Machine-learning estimates, not calculations

formula; functional; remark; work of separation [J/m²]
Cmcm AgCuS (010)/F-43m AlP (110) stack; ML-estimated r2SCAN+rVV10; -; 1.18
Fm-3m Pt (100)/Pnma BaCu2Se2 (101) stack; ML-estimated r2SCAN+rVV10; this method failed a lab check: work of separation; 2.46
P63/mmc Mg(0001) on Pnnm CrB4(001); ML-estimated r2SCAN+rVV10; -; 2.4
Fm-3m NdSe (100)/C2/m Ga4GeO8 (001) stack; ML-estimated r2SCAN+rVV10; this method failed a lab check: work of separation; 1.93